At the ML-r2SCAN+rVV10 level, As1 N1 Sb1 in C2/m, no. 12 shows an ε″ (interband, 2 eV) of 8.4.

According to ML-r2SCAN+rVV10, Ag3 Ca2 P1 Sb4 in P-4m2, no. 115 has an ε″ (interband, 2 eV) of 12.7.